Predictions of a model fitted to DFT for possibly hypothetical materials (not simulated directly)

ML-r2SCAN predicts that Ca5PdSn2 (space group Pbam) has a Q$_{LSP}$ (−ε′/ε″) at 633 nm of 0.1.
ML-r2SCAN predicts that N3TiPt4 (space group P4/mmm) has a Q$_{LSP}$ (−ε′/ε″) at 633 nm of 0.1.
ML-r2SCAN gives Mg$_{17}$Ti$_8$V$_{12}$ (space group R$\bar{3}$, No. 148) a Q$_{LSP}$ (−ε′/ε″) at 633 nm of 0.2.
ML-r2SCAN predicts that HoMg3Sc5S10 (space group R-3m) has a Q$_{LSP}$ (−ε′/ε″) at 633 nm of 0.0.
ML-r2SCAN gives La$_4$Mg$_3$In (space group R$\bar{3}$m, No. 166) a Q$_{LSP}$ (−ε′/ε″) at 633 nm of 0.2.
ML-r2SCAN gives In$_5$Ga$_4$Pd$_4$ (space group C222, No. 21) a Q$_{LSP}$ (−ε′/ε″) at 633 nm of 0.6.
ML-r2SCAN gives SrGaAg2Rh4 (space group P4/mmm) a Q$_{LSP}$ (−ε′/ε″) at 633 nm of 0.2.
ML-r2SCAN gives SrRh$_2$Si (space group P6$_3$/mmc, No. 194) a Q$_{LSP}$ (−ε′/ε″) at 633 nm of 0.3.
ML-r2SCAN predicts that Ba$_3$Mg$_5$Si$_9$Ag$_4$Sn (space group P4/nmm, No. 129) has a Q$_{LSP}$ (−ε′/ε″) at 633 nm of 0.0.
ML-r2SCAN predicts that LaPdGa$_2$ (space group P4/mmm, No. 123) has a Q$_{LSP}$ (−ε′/ε″) at 633 nm of 0.5.
ML-r2SCAN gives LuMo$_4$B (space group P6/mmm, No. 191) a Q$_{LSP}$ (−ε′/ε″) at 633 nm of 0.1.
ML-r2SCAN gives Er$_3$Tl$_8$Cu (space group R3m, No. 160) a Q$_{LSP}$ (−ε′/ε″) at 633 nm of 0.5.
ML-r2SCAN gives HoAgZn (space group P$\bar{6}$2m, No. 189) a Q$_{LSP}$ (−ε′/ε″) at 633 nm of 0.2.
ML-r2SCAN predicts that Mg$_{16}$Al$_3$Ag$_4$Sn$_9$ (space group C2, No. 5) has a Q$_{LSP}$ (−ε′/ε″) at 633 nm of 0.2.
ML-r2SCAN gives SrYPt (space group Pnma, No. 62) a Q$_{LSP}$ (−ε′/ε″) at 633 nm of 0.3.
ML-r2SCAN predicts that SrPdSn (space group Pnma) has a Q$_{LSP}$ (−ε′/ε″) at 633 nm of 0.2.